Crystal, Symmetry, Method, Magnitude of the hydrostatic piezoelectric strain constant [pC/N]
HgAl2Se4, I-4, ML-r2SCAN+rVV10 and r2SCAN, 0.05